compound & symmetry & functional & C66 [GPa] \\
\hline
BaHf2In & P4/mmm, No. 123 & ML-DFT (r2SCAN) & 38 \\
Cd2SnGeP4 & I-4 & ML-DFT (r2SCAN) & 48 \\